Estimated by a model fitted to DFT

1. wurtzite GaN in P63mc, F on N's site next to interstitial K: surrogate HSE binding energy E_b (energy cost of separating the pair) for F_{N}⁰ + K_{i}⁺ -> (F_{N}-K_{i})⁺ 0.47 eV
2. 3C-SiC in F-43m, Co on C's site next to Mg on C's site: estimated HSE (remark: shallow levels aren't counted) charge-state transition level (2+/+) referenced to the VBM 0.42 eV
3. ferroelectric orthorhombic hafnium oxide, substitutional boron impurity at the hafnium site neighboring a substitutional titanium impurity at the hafnium site (B_{Hf}–Ti_{Hf}): estimated HSE (remark: shallow levels aren't counted) charge-state transition level (4-/5-) under the CBM 0.24 eV